Predictions of a model fitted to DFT for possibly hypothetical materials (not first-principles results)

When a (0001)-oriented trigonal SiSnB₂S₃N₂ surface (P312) is calculated with ML-r2SCAN, the γ_surf is 0.03 J/m².
We ran ML-r2SCAN+rVV10 on the (411) surface of Zr3NbO8 (Im-3m) and found that its γ_surf is 1.11 J/m².
We ran ML-r2SCAN on a (011̄1)-oriented trigonal Ga₃SiCN₃ surface (P3m1) and found that its γ_surf is 2.50 J/m².
When a (103)-oriented tetragonal Ga₄Ca surface (I4/mmm) is calculated with ML-r2SCAN, the γ_surf is 0.69 J/m².
When a (101̄1)-oriented rhombohedral Sr₃LiSbO₆ surface (R3̄c) is calculated with ML-r2SCAN, the γ_surf is 1.16 J/m².
We ran ML-PBEsol on a (001)-oriented orthorhombic Sn₆PdLa₂ surface (Cmce) and found that its γ_surf is 0.96 J/m².
We ran ML-r2SCAN on a (111)-oriented tetragonal Mo₇Ag₈ surface (P4₂/mnm) and found that its γ_surf is 1.55 J/m².
We ran ML-r2SCAN+rVV10 on a (112)-oriented tetragonal W₂Cs₆O₉ surface (I4/m) and found that its γ_surf is 0.28 J/m².